Estimated by a model fitted to DFT

Q: What does estimated r²SCAN+rVV10 give for the body-centered cubic K (100)/hexagonal ZnS (10-10) [4H polytype] interface (remark: this method failed a lab check: work of separation)?
A: The work of separation (WoS) is 0.63 J/m^2.

Q: What does estimated r²SCAN+rVV10 give for Cr(110) on LiCl(110) (rock salt structure) (remark: this method failed a lab check: a work of adhesion's change between two substrates)?
A: The interfacial cleavage energy is 0.75 J/m^2.

Task: estimate the estimated r²SCAN+rVV10 result for Rh (111) on TeO2 (101) (remark: this method failed a lab check: a work of adhesion's change between two substrates).
Answer: interfacial cleavage energy 1.17 J/m^2

Task: estimate the estimated r²SCAN+rVV10 result for Pd(001) on HfO2(001) (tetragonal zirconia structure) (remark: this method failed a lab check: a work of adhesion's change between two substrates).
Answer: interfacial cleavage energy 1.3 J/m^2

Q: What does estimated r²SCAN+rVV10 give for the cubic CoSi (100)/hexagonal ZrNi3 (0001) interface?
A: The work of separation (WoS) is 4.08 J/m^2.

Task: estimate the estimated r²SCAN+rVV10 result for the orthorhombic Pt3Ge2 (100)/orthorhombic AgCuS (001) interface (remark: this method failed a lab check: work of separation).
Answer: work of separation (WoS) 2.13 J/m^2

Q: What does estimated r²SCAN+rVV10 give for the CrB-type TaB (010)/orthorhombic Ta5B6 (111) interface?
A: The work of separation (WoS) is 5.82 J/m^2.

Q: What does estimated r²SCAN+rVV10 give for the cubic KCl (100)/zircon-type YVO4 (110) interface?
A: The work of separation (WoS) is 0.35 J/m^2.

Q: What does estimated r²SCAN+rVV10 give for I-42d SiO2(110) on P41212 TeO2(110)?
A: The work of separation (WoS) is 1.43 J/m^2.

Task: estimate the estimated r²SCAN+rVV10 result for P21/m ZrS3(001) on Pna21 ZnSiN2(010).
Answer: work of separation (WoS) 0.38 J/m^2

Task: estimate the estimated r²SCAN+rVV10 result for the B35 CoSn (0001)/cubic YZn (111) interface.
Answer: work of separation (WoS) 3.48 J/m^2

Q: What does estimated r²SCAN+rVV10 give for Cu (111) on Ti5Si3 (10−10) (remark: this method has passed no lab check, and failed one on pairs that react)?
A: The interfacial cleavage energy is 3.39 J/m^2.

Q: What does estimated r²SCAN+rVV10 give for Fm-3m Ir(110) on Fm-3m CoSi2(111)?
A: The work of separation (WoS) is 4.75 J/m^2.

Q: What does estimated r²SCAN+rVV10 give for the cubic CoGa (110)/rhombohedral KNdS2 (0001) interface (remark: this method failed a lab check: work of separation)?
A: The work of separation (WoS) is 0.41 J/m^2.

Q: What does estimated r²SCAN+rVV10 give for the hexagonal Cr2AlC (0001)/hexagonal BeO (0001)B interface (remark: this method failed a lab check: work of separation)?
A: The work of separation (WoS) is 2.48 J/m^2.

Task: estimate the estimated r²SCAN+rVV10 result for the orthorhombic Gd3NbO7 (010)/tetragonal Cu2ZnGeS4 (001) interface.
Answer: work of separation (WoS) 0.73 J/m^2

Q: What does estimated r²SCAN+rVV10 give for the CaF2-type NiSi2 (110)/GdFeO3-type SrRuO3 (100) interface?
A: The work of separation (WoS) is 2.84 J/m^2.

Task: estimate the estimated r²SCAN+rVV10 result for Pd (111) on BaSO4 (100) (remark: this method failed a lab check: a work of adhesion's change between two substrates).
Answer: interfacial cleavage energy 0.59 J/m^2

Task: estimate the estimated r²SCAN+rVV10 result for the β-DyH2 (111)/trigonal Tm2O2S (0001) interface (remark: this method failed a lab check: work of separation).
Answer: work of separation (WoS) 2.35 J/m^2

Task: estimate the estimated r²SCAN+rVV10 result for the tetragonal Zr5Te4 (110)/orthorhombic Ir3Si4 (100) interface.
Answer: work of separation (WoS) 1.56 J/m^2

Q: What does estimated r²SCAN+rVV10 give for the tetragonal WSi2 (001)/body-centered cubic Nb (111) interface?
A: The work of separation (WoS) is 4.76 J/m^2.

Q: What does estimated r²SCAN+rVV10 give for the cubic YZn (100)/antifluorite K2S (110) interface (remark: this method failed a lab check: work of separation)?
A: The work of separation (WoS) is 0.86 J/m^2.

Q: What does estimated r²SCAN+rVV10 give for the fcc Cu (111)/rhombohedral NaLuS2 (0001) interface (remark: this method failed a lab check: work of separation)?
A: The work of separation (WoS) is 0.52 J/m^2.

Q: What does estimated r²SCAN+rVV10 give for Fm-3m Co2MnSi(110) on F-43m VFeSb(100) (remark: this method failed a lab check: work of separation)?
A: The work of separation (WoS) is 3.1 J/m^2.